Machine-learning estimates (not calculations)

| Compound | Symmetry | System | Method | Remark | Result |
|---|---|---|---|---|---|
| In₀.₂₅Al₀.₅Ga₀.₂₅As₀.₆₂₅Sb₀.₃₇₅/In₀.₉₃₇₅Ga₀.₀₆₂₅As₀.₅P₀.₅ interface, coherently strained to (001)-oriented AlP₀.₄₃₇₅Sb₀.₅₆₂₅ | - | - | ML-HSE06 + SOC | this method failed a lab check | valence band offset ΔEv (positive if lower in In₀.₉₃₇₅Ga₀.₀₆₂₅As₀.₅P₀.₅) 0.32 eV |
| GaTe (gallium monotelluride) | Fm3̄m, No. 225 | Ga and Te on each other's sites, charge: 0 | ML-r²SCAN+rVV10 | - | formation energy of a pair of neighbouring anti-site defects 1.17 eV |
| Nb12O29 | C2/m | (20-1) surface | ML-DFT (r2SCAN) | - | surface energy 0.83 J m⁻² |
| Mg3CdPt2O8 | F-43m | - | ML-DFT (r2SCAN) | without LO-TO splitting | highest phonon wavenumber at q = 0 (without LO–TO splitting) 664 1/cm |